Estimated by a model fitted to DFT

According to ML-estimated r2SCAN+rVV10, Pnma PtGe(001) with a P4/nmm ZrSiS(001) overlayer has a work of separation of 0.84 J/m².